Surrogate-model predictions

Si2N2O (Cmc21), Ti migration by the interstitial mechanism, orthorhombic, charge +1 by ML-HSE06 hybrid DFT -> migration barrier 0.74 eV
CaF2 (Fm-3m), Ge migration by the interstitial mechanism, fluorite-type, charge 0 by ML-predicted HSE06 hybrid DFT -> migration barrier 0.74 eV
wurtzite BeO, diffusion of the Mo_Be-V_Be complex, q=+2 by ML-r2SCAN meta-GGA -> migration barrier 3.01 eV
tetragonal ZrO2, interstitial helium (He_i) diffusion, q=0 by ML-estimated HSE06 hybrid DFT -> migration barrier 1.03 eV
CdTe (F-43m), W migration by the interstitial mechanism, zinc-blende, charge +1 by ML-r2SCAN meta-GGA -> migration barrier 0.83 eV
AlAs (F-43m), La migration by the interstitial mechanism, zinc-blende, charge +3 by ML-predicted r2SCAN meta-GGA -> migration barrier 1.54 eV
GeO2 (P42/mnm), C migration by the interstitial mechanism, rutile, charge 0 by ML-predicted r2SCAN meta-GGA -> migration barrier 1.7 eV
zinc-blende ZnTe, interstitial carbon (C_i) diffusion, q=+2 by surrogate HSE06 hybrid DFT -> migration barrier 0.89 eV
WSe2 (P63/mmc), Br migration by the interstitial mechanism, bulk 2H, charge -1 by ML-estimated HSE06 hybrid DFT -> migration barrier 1.27 eV
SiC (P63mc), Ti migration by the interstitial mechanism, 4H, charge +4 by ML-HSE06 hybrid DFT -> migration barrier 2.49 eV
zinc-blende InP, interstitial tungsten (W_i) diffusion, q=+1 by surrogate r2SCAN meta-GGA -> migration barrier 0.98 eV
cuprite Cu2O, interstitial indium (In_i) diffusion, q=+3 by surrogate r2SCAN meta-GGA -> migration barrier 0.58 eV
rhombohedral YOF, interstitial iodine (I_i) diffusion, q=+3 by ML-estimated HSE06 hybrid DFT -> migration barrier 1.81 eV
fluorite-type CoSi2, diffusion of the O_Co-V_Co complex by ML-predicted r2SCAN meta-GGA -> migration barrier 3.71 eV
α-quartz SiO2, interstitial chromium (Cr_i) diffusion, q=+3 by ML-estimated HSE06 hybrid DFT -> migration barrier 0.46 eV
bcc Mo, diffusion of the O_Mo-V_Mo complex by estimated r2SCAN meta-GGA -> migration barrier 1.26 eV
β-Si3N4, interstitial gallium (Ga_i) diffusion, q=+3 by ML-estimated HSE06 hybrid DFT -> migration barrier 0.12 eV
zinc-blende BAs, interstitial copper (Cu_i) diffusion, q=0 by surrogate r2SCAN meta-GGA -> migration barrier 1.07 eV
In2O3 (Ia-3), Sb migration by the interstitial mechanism, bixbyite, charge +1 by estimated HSE06 hybrid DFT -> migration barrier 1.08 eV
ordered ferroelectric ZrHfO4, interstitial iron (Fe_i) diffusion, q=+3 by estimated HSE06 hybrid DFT -> migration barrier 2.57 eV
bixbyite Y2O3, diffusion of the Te_O-V_O complex, q=+2 by ML-estimated r2SCAN meta-GGA -> migration barrier 2.37 eV
polar orthorhombic HfO2, interstitial palladium (Pd_i) diffusion, q=0 by surrogate HSE06 hybrid DFT -> migration barrier 1.21 eV
garnet Al5Y3O12, interstitial molybdenum (Mo_i) diffusion, q=+2 by ML-estimated r2SCAN meta-GGA -> migration barrier 1.2 eV
zinc-blende GaSb, interstitial beryllium (Be_i) diffusion, q=+2 by ML-predicted r2SCAN meta-GGA -> migration barrier 0.5 eV